Estimated by a model fitted to DFT

SiC (space group P63mc), Be_int(0), 4H by ML-HSE06 → migration barrier 1.93 eV